* Ge3(AsO4)F3 (space group P1): ML-r2SCAN meta-GGA arithmetic mean of the phonon frequencies 305 cm^-1
* Ca3AsI3 (space group Pm-3m): ML-r2SCAN+rVV10 arithmetic mean of the phonon frequencies 117 cm^-1
* Ca2Sc2Ge2O (space group I4/mmm): ML-r2SCAN meta-GGA arithmetic mean of the phonon frequencies 205 cm^-1
* BiSc4Se3 (space group Pmmm): ML-r2SCAN meta-GGA arithmetic mean of the phonon frequencies 148 cm^-1
* CaZr4N6 (space group R-3): ML-r2SCAN meta-GGA arithmetic mean of the phonon frequencies 359 cm^-1
* LuMoO4Cl (space group P-1): ML-r2SCAN meta-GGA arithmetic mean of the phonon frequencies 337 cm^-1
* TlAuF6 (space group R-3): ML-r2SCAN meta-GGA arithmetic mean of the phonon frequencies 243 cm^-1
* VCd3 (space group P-6): ML-r2SCAN meta-GGA arithmetic mean of the phonon frequencies 119 cm^-1